Rough figures, taken from calculations and perturbed at random

Formula & System & Functional & Remark & Defect-pair binding energy for P_Si(+1) + Si_i(-1) + e⁻ → P_Si–Si_i(-1) [eV] \\
\hline
Si-I & nearest-neighbour configuration of P on the Si sublattice and an interstitial Si atom & approximate HSE06 & P_Si–Si_i(-1) has rearranged away from the named sites & 2.06 \\